ML-r2SCAN+rVV10 and r2SCAN predicts that RbKSr2Bi2 [P4mm] has a maximum shear piezoelectric coefficient d of 6 pC/N.
ML-r2SCAN+rVV10 and r2SCAN predicts that Ca2MgN2 [Cmc21] has a maximum shear piezoelectric coefficient d of 15 pC/N.